Output of a DFT surrogate for known or invented materials (not first-principles results)

- rhombohedral C6Na2Nb2Tc3 (R-3m): ML-r²SCAN L* (CIELAB colour) 72
- HfS3(001) [P21/m]/RbLaO2(10-14) [R-3m] heterojunction: ML-r2SCAN+rVV10 with HSE06 band edges conduction band discontinuity ΔEc (positive if higher in HfS3) -3.8 eV
- monoclinic In5Pt6Si (C2/m): ML-r²SCAN min. plasma freq. 4.2 eV
- trigonal HfIr6LuTe4 (P-3m1): ML-r²SCAN (remark: probably metallic, and in good metals electrons carry most of the heat) minimum lattice thermal conductivity κ_min 0.53 W m-1 K-1